Formula & Functional & Remark & Work of separation per unit area [J m⁻²] \\
\hline
rhombohedral LaSb₅O₁₂(101̄1) covered by orthorhombic KAuO₂(011) & ML-r²SCAN+rVV10 & this method failed a lab check & 0.83 \\